ML-DFT-r2SCAN predicts that Co2TiGe3 in P63/mcm has a DOS at the Fermi level of 0.550 per eV per atom.